# Neural-network predictions for materials that may not exist

LiNa2SbSe4 (I-4, tetragonal) / ML-r2SCAN+rVV10 / formation energy: -0.87 eV per atom